# Output of a DFT surrogate for possibly hypothetical materials (not simulated directly)

[ML-r2SCAN meta-GGA] Zr in hcp Co at 700 K: ΔG_seg at grain boundaries = -0.89 eV
[ML-r2SCAN meta-GGA] Nb in Al at 400 K: ΔG_seg at grain boundaries = -0.39 eV
[ML-r2SCAN meta-GGA] Mg in Ir at 650 K: ΔG_seg at grain boundaries = -0.40 eV
[ML-r2SCAN meta-GGA] Cr in Ni at 700 K: ΔG_seg at grain boundaries = -0.18 eV
[ML-r2SCAN meta-GGA] W in Ta at 750 K: ΔG_seg at grain boundaries = -0.12 eV
[ML-r2SCAN meta-GGA] Ru with Pd in solid solution (800 K): ΔG_seg at grain boundaries = -0.38 eV
[ML-r2SCAN meta-GGA] Pt with N in solid solution (500 K): ΔG_seg at grain boundaries = -0.40 eV
[ML-r2SCAN meta-GGA] Pd with La in solid solution (900 K): ΔG_seg at grain boundaries = -0.88 eV